KNaSeO₄ (I-4) / ML-r2SCAN meta-GGA / ε(0) 5.54